Estimates, from a fitted model

For each compound: ML-estimated bulk modulus [GPa]; ML-estimated coefficient of linear thermal expansion [10⁻⁶ K⁻¹]; ML-estimated mean atomic volume [Å³]; ML-estimated shear modulus [GPa]; ML-estimated polycrystalline Young's modulus [GPa]
Ca3TlN3 (calcium thallium nitride) 74, 14.7, 17.3, 42, 105
NaSi2RhO6 117, 9.6, 10.8, 67, 167
Fe4C (Pm-3m) 168, 5.5, 10.2, 62, 168
La2Sn1.88Ir0.12O7 (lanthanum tin iridium oxide) 182, 8.1, 13.7, 78, 206
Rh0.05Ir0.95 348, 6.5, 14.1, 210, 517
SeF6 6.9, 35.3, 14.8, 4.3, 10.6
FeBrO 32.6, 16.2, 18.4, 19, 47.4
cubic RbN (rubidium nitride) (P-43n, No. 218) 17.0, 34.5, 26, 8, 21.5
Ba2.85Sr0.15MoTaO8.5 82, 11.5, 14.9, 47, 121
Gd2(WS4)3 36.5, 11.8, 24, 18, 44.6
Fe0.1905In0.5715Mg0.215O (Fm-3m) 130, 10.8, 13.1, 52, 135
Sr-Bi compound Sr5Bi3 33.5, 18.0, 38, 20, 47.6
PrFeS3 (praseodymium iron sulfide) 77, 13.8, 19.9, 35, 91
Ho3AgN (holmium silver nitride) 96, 10.6, 21, 58, 146
EuCuO3 (europium copper oxide) 163, 10.3, 11.3, 70, 177
Zn2CO4 101, 10.4, 11.0, 33, 86